Estimated by a model fitted to DFT

We ran ML-predicted r2SCAN+rVV10 on cubic AuZn(110) with an orthorhombic AuSn₄(010) overlayer and found that its W_sep is 1.3 J m-2.
We ran ML-predicted r2SCAN+rVV10 on trigonal MgBe₂N₂(0001) with a trigonal MgAl₂C₂(0001) overlayer and found that its W_sep is 0.5 J m-2.